Machine-learning estimates, not calculations

We ran estimated HSE06 hybrid DFT on the germanium-magnesium pair (GeSi–MgC) in 4H-silicon carbide and found that its binding energy E_b (Ge_Si⁰ + Mg_C⁻² -> (Ge_Si–Mg_C)⁻², positive means attraction) is 0.01 eV.